Properties predicted by machine learning for real and hypothetical materials.

The (11-20) surface of GeSi3 (R3m, rhombohedral) was studied in ML-RPBE, where its CO adsorption energy (RPBE) equals -0.75 eV.
a-SiLaMgOx (Si:La:Mg = 60:31:9) was studied in ML-r2SCAN (remark: a learned potential made the glass), where its energy of formation per atom equals -3.20 eV atom⁻¹.